Hf$_{15}$TcO$_{32}$ in P1 | ML-HSE06 | estimated band gap 3.74 eV